Estimated by a model fitted to DFT

estimated r2SCAN+rVV10 gives Pm-3m Sc3InN(110) on P63/mmc Zn(0001) a work of separation (WoS) of 1.9 J m-2. estimated r2SCAN+rVV10 gives an orthorhombic YCuS2(001)/tetragonal Dy2O2Te(101) junction a work of separation (WoS) of 0.8 J m-2. estimated r2SCAN+rVV10 gives a rhombohedral RbDyO2(10-14)/cubic ZnS(110) junction a work of separation (WoS) of 0.7 J m-2. estimated r2SCAN+rVV10 gives Cmcm NiB(110) on I4/mmm In(101) a work of separation (WoS) of 2.4 J m-2. estimated r2SCAN+rVV10 predicts that a tetragonal CoPt(001)/orthorhombic Bi2GeO5(110) junction (remark: this method failed a lab check: work of separation) has a work of separation (WoS) of 1.9 J m-2. estimated r2SCAN+rVV10 predicts that Cmcm Fe3Al2Si4(010) on Fm-3m RbH(110) (remark: this method failed a lab check: work of separation) has a work of separation (WoS) of 0.9 J m-2. estimated r2SCAN+rVV10 gives a monoclinic Nb6C5(11-1)/orthorhombic PtGe(001) junction a work of separation (WoS) of 3 J m-2. estimated r2SCAN+rVV10 gives a Pb(001)/rutile-structured RuO2(101) stack (remark: this method has passed no lab check, and failed one on pairs that react) an interfacial cleavage energy of 1.2 J m-2.